Estimated by a model fitted to DFT

{"formula": "monoclinic ZrO2", "case": "In dopant on a Zr site neighboring a Nb dopant on a Zr site", "xc": "ML-HSE06", "remark": "shallow levels aren't counted", "charge-state transition level (2-/-) referenced to the VBM [eV]": 4.63}
{"formula": "hexagonal La2O3", "case": "Cr interstitial neighboring an O interstitial", "xc": "surrogate HSE06", "remark": "shallow levels aren't counted", "charge-state transition level (+/2+) referenced to the VBM [eV]": 1.93}
{"formula": "monoclinic HfO2", "sg": "P2_1/c", "case": "Ag dopant on a Hf site neighboring a Nb dopant on a Hf site", "xc": "ML-predicted HSE06", "remark": "shallow levels aren't counted", "charge-state transition level (4-/3-) referenced to the VBM [eV]": 5.24}
{"formula": "AlN", "case": "Zr dopant on an Al site neighboring the Cl interstitial", "xc": "ML-estimated HSE06", "remark": "shallow levels aren't counted", "charge-state transition level (2-/-) referenced to the VBM [eV]": 5.49}